Machine-learning estimates, not calculations

surrogate r2SCAN predicts that Ru interstitial in charge state +4 in SiC in P63mc (4H) has a migration energy of 3.09 eV.

ML-estimated HSE06 gives a complex of a vacant O site and interstitial N in low quartz (SiO2) an energy gain upon v_O(+2) + N_i(0) → v_O–N_i(+2) of 2.11 eV.

ML-HSE06 gives the first-neighbour pair formed by a single W atom replacing Ti and Mn at an interstitial site in anatase TiO2 a binding energy associated with W_Ti(0) + Mn_i(0) → W_Ti–Mn_i(0) of 0.38 eV.

estimated HSE06 gives a single Ca atom replacing Ge and substitutional Sn on the Ge site on neighbouring sites in diamond-cubic Ge in Fd-3m a binding energy in the neutral charge state of 0.3 eV.